Surrogate-model predictions

Formula  Case  Theory  Remark  Ε(-1/-2) referenced to the valence band edge [eV]
α-Al2O3  Al monovacancy with a single B atom replacing Al as its nearest neighbour  ML-predicted HSE06  shallow levels aren't counted  1.85